Approximate values: calculated results with some random noise added.

Checked the approximate hybrid DFT (HSE06) E_b for neutral defects (positive means attraction) for La on Sr's site next to Sc on Ti's site in tetragonal SrTiO3 (I4/mcm) (remark: sensitive to the host's soft mode; the perfect host can distort, which the reference lacks) and got about 2.8 eV.
Checked the approximate hybrid DFT (HSE06) metastable (−5/−6) thermodynamic transition level below the conduction band edge for Ge on La's site next to a vacancy of La in hexagonal La2O3 (P-3m1) (remark: some electrons of Ge_La–v_La(-6) may be the host's own; Ge_La–v_La(-6) may not be converged; Ge_La–v_La can rearrange into a lower defect; the host may rearrange around Ge_La–v_La(-6)) and got about 0.73 eV.
Applied to H in an interstitial position next to Hf on the Al site in theta-Al2O3, approximate hybrid DFT (HSE06) gives the E_b for neutral defects (positive means attraction) as about 3.89 eV.
For Ti on the Al site next to Ga on the Al site in w-AlN, the (+1/0) thermodynamic transition level above the valence band edge at the approximate hybrid DFT (HSE06) level of theory is 3.7 eV.
